MgO3Si (R-3, no. 148), interstitial Pd (Pd_i) / an ML model of the study of a defect (r²SCAN, against HSE06's band edges) (remark: further charges may be stable) / formation energy of the defect with the Fermi level at mid-gap, under growth conditions that favour it: 7.2 eV
As2S11 (P1), C on S's site / an ML model of the study of a defect (r²SCAN+rVV10, against HSE06's band edges) (remark: further charges may be stable) / formation energy of the defect with the Fermi level at mid-gap, under growth conditions that favour it: 2.8 eV